AlCo2LaO5 [P4/n, #85] was studied in ML-HSE06, where its predicted band gap equals 3.47 eV.
Cr_Ge in Al2GeS4 [Pnma, #62] (growth conditions giving the lowest defect formation energy) was studied in ML-r2SCAN with HSE06 band edges (remark: further charges may be stable), where its formation energy with Fermi level in mid gap equals 1.02 eV.
non-crystalline Zr0.41Bi0.4Nb0.19O1.895 was studied in ML-r2SCAN+rVV10 (remark: a learned potential made the glass), where its density equals 6.62 g/cm³.
IrRhP(100) surface [P4_2/mmc, #131] was studied in ML-r2SCAN, where its work function equals 4.98 eV.